Learned estimates of DFT results for known or invented materials (not simulated directly)

MnNi8 (I4/mmm, no. 139) was studied in ML-r2SCAN, where its unscreened plasma frequency equals 6.0 eV.
Within ML-r2SCAN, SrFe2P4 (I4/mmm, no. 139) is found to have an unscreened plasma frequency of 2.9 eV.
Within ML-r2SCAN, CdCuPd2Se4 (C2/m, no. 12) is found to have an unscreened plasma frequency of 2.7 eV.
Ca3Y3Al2Rh (P-62m, no. 189) was studied in ML-r2SCAN, where its unscreened plasma frequency equals 2.4 eV.
Within ML-r2SCAN, Cu13Sb2 (P2_1/m, no. 11) is found to have an unscreened plasma frequency of 5.2 eV.
Within ML-r2SCAN, La2InGe2 (P4/mbm, no. 127) is found to have an unscreened plasma frequency of 3.1 eV.
SrSc5Ti6SbN7 (P4/mmm, no. 123) was studied in ML-r2SCAN+rVV10, where its unscreened plasma frequency equals 2.7 eV.
LaY2InO (P4/mmm, no. 123) was studied in ML-r2SCAN, where its unscreened plasma frequency equals 3.7 eV.
Within ML-r2SCAN, Li2Mg3Sc10In5 (R-3m, no. 166) is found to have an unscreened plasma frequency of 2.0 eV.
Within ML-r2SCAN, MgMn3Ir3P4 (P-6m2, no. 187) is found to have an unscreened plasma frequency of 2.0 eV.
Sc2InTe4 (Cmcm, no. 63) was studied in ML-r2SCAN+rVV10, where its unscreened plasma frequency equals 1.7 eV.
Mg2RuSn (P6_3/mmc, no. 194) was studied in ML-r2SCAN, where its unscreened plasma frequency equals 4.6 eV.
Within ML-r2SCAN, Zr4Fe11Si7 (I4_1md, no. 109) is found to have an unscreened plasma frequency of 1.3 eV.
Cu2NiPt5 (F-43m, no. 216) was studied in ML-r2SCAN, where its unscreened plasma frequency equals 4.9 eV.
Within ML-r2SCAN, Zr3Cr4Zn2 (C2/m) is found to have an unscreened plasma frequency of 2.0 eV.
Within ML-r2SCAN, Mn3CoSi (P2_13, no. 198) is found to have an unscreened plasma frequency of 1.7 eV.